Task: estimate the ML-RPBE result for CuN₅ (0001) (P6̄2m).
Answer: RPBE adsorption energy of CO -0.14 eV

Task: estimate the ML-HSE06 hybrid DFT result for GdP5 (P21/m).
Answer: estimated band gap 0.60 eV